Within ML-r2SCAN+rVV10 with HSE06 band edges, Ag(001)/SrO-terminated SrTiO<sub>3</sub>(001) is found to have an electron barrier of 1.35 eV. Within ML-r2SCAN with HSE06 band edges, ScCu<sub>2</sub>Ga in contact with InGaAs<sub>2</sub>(110) (remark: this method failed a lab check) is found to have an electron barrier of -0.31 eV. Within an ML model of a dielectric-dependent hybrid with spin–orbit coupling, the junction between β-Al<sub>0.25</sub>In<sub>0.25</sub>Ga<sub>1.5</sub>O<sub>3</sub> and β-Al<sub>1.25</sub>Ga<sub>0.75</sub>O<sub>3</sub> grown on β-Al<sub>0.5</sub>Ga<sub>1.5</sub>O<sub>3</sub>(−201) (remark: this method failed a lab check) is found to have an electron barrier from the first layer into the second of 0.97 eV. Within ML-r2SCAN, Ni<sub>14</sub>Mn<sub>5</sub>U<sub>7</sub>As<sub>15</sub> in P4/nmm is found to have a shear modulus of 58 GPa. a (0001)-oriented Ba<sub>2</sub>MgB<sub>2</sub>O<sub>6</sub> surface in R-3m was studied in ML-r2SCAN+rVV10, where its ionization potential equals 3.74 eV. LaTl<sub>2</sub>KS<sub>3</sub> in P2<sub>1</sub>/m (T/K = 300) was studied in ML-r2SCAN+rVV10, where its isotopically pure lattice thermal conductivity equals 0.86 W/(m K). A neutral vacancy on the Au sublattice (V<sub>Au</sub>) in HoInGe<sub>2</sub>Pd<sub>6</sub>Au<sub>5</sub> in P2/m (Au-rich limit) was studied in ML-r2SCAN, where its defect formation energy equals 0.52 eV. SrTlKCl<sub>6</sub> in P-31c was studied in ML-HSE06, where its predicted band gap equals 3.94 eV. Ga<sub>8</sub>Cd<sub>4</sub>Be<sub>3</sub>TiMg<sub>2</sub>P<sub>20</sub> in I-4 was studied in ML-HSE06, where its predicted band gap equals 1.20 eV. the NbN(100)–single-layer MoSe<sub>2</sub> interface was studied in ML-r2SCAN+rVV10, where its unrelaxed work of separation equals 1.05 J/m². Zn<sub>2</sub>P in P-62m was studied in ML-r2SCAN, where its resistivity at 300 K equals 47 μΩ cm. potassium hexafluorotechnetate(IV) (K<sub>2</sub>TcF<sub>6</sub>) in P-3m1 was studied in ML-r2SCAN, where its hole mass equals 20.4 m_e.